Estimates for ideal, clean interfaces

Formula  Method  Remark  Result
orthorhombic Bi2SiO5(100)/cubic CuBr(110) interface  estimated r2SCAN+rVV10  -  separation work 0.77 J m-2
cubic ZrC(100)/rhombohedral Y6WO12(01-12) interface  estimated r2SCAN+rVV10  this method failed a lab check: work of separation  separation work 1.29 J m-2
Cmcm Pd3Te2(010) on I4/mmm Gd2BiO2(001)  estimated r2SCAN+rVV10  -  separation work 2.67 J m-2
orthorhombic ScAlN2(010) [wurtzite (10-10)]/SiO2(110) (I-42d) interface  estimated r2SCAN+rVV10  -  separation work 2.72 J m-2
cubic LaPt2(110)/cubic LuIr2(100) interface  estimated r2SCAN+rVV10  -  separation work 3.29 J m-2
P6/mmm HfB2(0001) on Pnma PtSi(101)  estimated r2SCAN+rVV10  -  separation work 4.64 J m-2
Pm-3m ScRh3(111) on Pm-3n Mo3Si(110)  estimated r2SCAN+rVV10  -  separation work 4.58 J m-2
TiSi2(010) (Fddd)/cubic BAs(110) interface  estimated r2SCAN+rVV10  this method failed a lab check: work of separation  separation work 1.88 J m-2
cubic TmIn3(110)/cubic TbTe(100) interface  estimated r2SCAN+rVV10  -  separation work 1.14 J m-2
hexagonal TaSi2(10-11)/rhombohedral RbHoSe2(11-20) interface  estimated r2SCAN+rVV10  this method failed a lab check: work of separation  separation work 1.13 J m-2
P63/mmc PtSb(10-10) on Fm-3m Ag(100)  estimated r2SCAN+rVV10  -  separation work 1.37 J m-2
ZrO2-terminated BaZrO3(001)–Ir(111) interface  estimated r2SCAN+rVV10  this method failed a lab check: a work of adhesion's change between two substrates  ideal work of separation (W_sep) 1.32 J m-2